Machine-learning estimates, not calculations

When a film of Ta5B6(010) on Mo2GaC(10-10) is calculated with ML-estimated r²SCAN+rVV10, the work of separation is 3.24 J/m². We ran ML-estimated r²SCAN+rVV10 on a film of MnAs(10-10) on Ag(100) and found that its work of separation is 1.51 J/m². When a film of SiS2(100) on Na2Se(111) is calculated with ML-estimated r²SCAN+rVV10, the work of separation is 0.15 J/m². We ran ML-estimated r²SCAN+rVV10 on P-31c Ti6O(10-10) on P-3m1 Nd2O2Se(0001) (remark: this method failed a lab check: work of separation) and found that its work of separation is 2.37 J/m². We ran ML-estimated r²SCAN+rVV10 on a film of AuSn4(001) on MgPd(110) and found that its work of separation is 1.71 J/m². We ran ML-estimated r²SCAN+rVV10 on a film of Ir(100) on LaSe(100) and found that its work of separation is 3.05 J/m². When a film of Mo2B(101) on PdCoO2(01-12) is calculated with ML-estimated r²SCAN+rVV10, the work of separation is 3.22 J/m². When a film of KF(100) on ZnSiN2(010) is calculated with ML-estimated r²SCAN+rVV10, the work of separation is 0.79 J/m². When Pm-3m MgAu(100) on I4/mmm Pt2Si(112) is calculated with ML-estimated r²SCAN+rVV10, the work of separation is 3 J/m². We ran ML-estimated r²SCAN+rVV10 on Fm-3m Al(100) on Cmc21 K2Se3(010) (remark: this method failed a lab check: work of separation) and found that its work of separation is 1.58 J/m². We ran ML-estimated r²SCAN+rVV10 on a film of Rh(110) on ZrRh3(110) and found that its work of separation is 5.76 J/m². When a film of Pd2Si(10-10) on Rb2PbCl6(111) is calculated with ML-estimated r²SCAN+rVV10 (remark: this method failed a lab check: work of separation), the work of separation is 1.41 J/m². We ran ML-estimated r²SCAN+rVV10 on a film of ZrW2(111) on α-W(100) and found that its work of separation is 5.71 J/m². When a film of TaN(11-20) [P-6m2] on CoAl(110) is calculated with ML-estimated r²SCAN+rVV10, the work of separation is 3.55 J/m². We ran ML-estimated r²SCAN+rVV10 on a film of Na2HgO2(001) on CuBr(110) and found that its work of separation is 0.21 J/m². We ran ML-estimated r²SCAN+rVV10 on Al3Sc(111)/MgB-ended MgB2(10−14) (remark: this method has passed no lab check, and failed one on pairs that react) and found that its work of separation is 2.2 J/m². We ran ML-estimated r²SCAN+rVV10 on Re(0001)/NiSi(210) (remark: this method has passed no lab check, and failed one on pairs that react) and found that its work of separation is 3.91 J/m². When Fm-3m TaC(100) on I4/mmm Ba2PbO4(001) is calculated with ML-estimated r²SCAN+rVV10 (remark: this method failed a lab check: work of separation), the work of separation is 2.33 J/m². When a film of CuAl2(101) on NiB(110) is calculated with ML-estimated r²SCAN+rVV10, the work of separation is 3.38 J/m². We ran ML-estimated r²SCAN+rVV10 on a film of SiTe2(0001) on Nb(100) and found that its work of separation is 3.31 J/m². We ran ML-estimated r²SCAN+rVV10 on a film of TiW(100) [bcc (100)] on As(0001) and found that its work of separation is 2.82 J/m². We ran ML-estimated r²SCAN+rVV10 on a film of HoMg(100) on Tb2O2Te(102) (remark: this method failed a lab check: work of separation) and found that its work of separation is 1.74 J/m². We ran ML-estimated r²SCAN+rVV10 on a film of TaIrTe4(001) on SrTa2O6(101) (remark: this method failed a lab check: work of separation) and found that its work of separation is 0.43 J/m². When a film of InP(110) on rhombohedral Al2O3(0001) is calculated with ML-estimated r²SCAN+rVV10, the work of separation is 0.8 J/m².